Surrogate-model predictions

WC(10-11) on top of SrS(100) was studied in ML-r2SCAN+rVV10 (remark: this method failed a lab check: work of separation), where its work of separation equals 0.97 J/m².
Co2MnGa(110) on top of Y2C3(110) was studied in ML-r2SCAN+rVV10, where its work of separation equals 2.74 J/m².
Within ML-r2SCAN+rVV10, P63/mmc Co(10-10) on P6422 TaSi2(10-11) is found to have a work of separation of 4.26 J/m².
Within ML-r2SCAN+rVV10, WC(10-10) on top of BeS(110) (remark: this method failed a lab check: work of separation) is found to have a work of separation of 0.96 J/m².
Mo2GaC(10-12) on top of TeO2(101) was studied in ML-r2SCAN+rVV10 (remark: this method failed a lab check: work of separation), where its work of separation equals 1.49 J/m².
I4/mmm Gd2BiO2(103) on P63/mcm Sc5Ge3(10-11) was studied in ML-r2SCAN+rVV10, where its work of separation equals 1.81 J/m².
rock-salt NbN(100) on top of CoSi(100) was studied in ML-r2SCAN+rVV10, where its work of separation equals 2.77 J/m².
hexagonal NbN(10-10) on top of BaPd(010) was studied in ML-r2SCAN+rVV10, where its work of separation equals 1.5 J/m².
Hf3Te2(001) on top of VTc(111) was studied in ML-r2SCAN+rVV10, where its work of separation equals 1.96 J/m².
Te2O5(001) on top of Mg2Si(111) was studied in ML-r2SCAN+rVV10, where its work of separation equals 1.25 J/m².
I4/mmm In(110) on Fm-3m Cs2ZrCl6(100) was studied in ML-r2SCAN+rVV10 (remark: this method failed a lab check: work of separation), where its work of separation equals 0.18 J/m².
β-Co(111) on top of TaB2(10-11) was studied in ML-r2SCAN+rVV10, where its work of separation equals 4.26 J/m².
Within ML-r2SCAN+rVV10, OsSi(100) on top of InSb(100) is found to have a work of separation of 2.51 J/m².
Within ML-r2SCAN+rVV10, a Zr(0001)/fluorite-type CeO2(111) stack (remark: this method failed a lab check: a work of adhesion's change between two substrates) is found to have a work of separation of 3.42 J/m².
YNi2(110) on top of RbSmS2(10-14) was studied in ML-r2SCAN+rVV10 (remark: this method failed a lab check: work of separation), where its work of separation equals 1.59 J/m².
CuAl(10-1) on top of ZrPtGe(001) was studied in ML-r2SCAN+rVV10, where its work of separation equals 3.54 J/m².
Within ML-r2SCAN+rVV10, InAs(110) on top of Mg3P2(110) is found to have a work of separation of 1.49 J/m².
Within ML-r2SCAN+rVV10, Mo(111) on top of ThNi2(10-10) is found to have a work of separation of 4.91 J/m².
ZrSi2(001) on top of Na(100) was studied in ML-r2SCAN+rVV10, where its work of separation equals 0.99 J/m².
MnPt(110) on top of TiAl3(101) was studied in ML-r2SCAN+rVV10, where its work of separation equals 3.65 J/m².
tetragonal GeO2(100) on top of NdSe2(100) was studied in ML-r2SCAN+rVV10, where its work of separation equals 0.76 J/m².
Cmcm BaCu4S3(011) on I4/mmm Th2N2Te(103) was studied in ML-r2SCAN+rVV10, where its work of separation equals 1.18 J/m².
Cu3Ge(100) on top of Ni3N(0001) was studied in ML-r2SCAN+rVV10, where its work of separation equals 4.02 J/m².
Within ML-r2SCAN+rVV10, ZrSiSe(001) on top of Th(111) is found to have a work of separation of 1.67 J/m².
Within ML-r2SCAN+rVV10, Co2FeAl(111) on top of Th3N4(0001) (remark: this method failed a lab check: work of separation) is found to have a work of separation of 3.25 J/m².
LaCuO3(10-14) on top of LuIr2(110) was studied in ML-r2SCAN+rVV10, where its work of separation equals 4.27 J/m².
Al(111) on top of WN(10-10) was studied in ML-r2SCAN+rVV10, where its work of separation equals 1.63 J/m².
Within ML-r2SCAN+rVV10, Cu3Ge(100) on top of hexagonal La(0001) is found to have a work of separation of 2.49 J/m².
P4/mmm Ba2Nb5O9(001) on F-43m YPtSb(100) was studied in ML-r2SCAN+rVV10 (remark: this method failed a lab check: work of separation), where its work of separation equals 1.01 J/m².
VH2(110) on top of AgLaOS(001) was studied in ML-r2SCAN+rVV10 (remark: this method failed a lab check: work of separation), where its work of separation equals 1.55 J/m².
Within ML-r2SCAN+rVV10, MgPd(110) on top of LaPt2(100) is found to have a work of separation of 2.41 J/m².
Within ML-r2SCAN+rVV10, Ni2In3(0001) on top of WB2(0001) is found to have a work of separation of 3.19 J/m².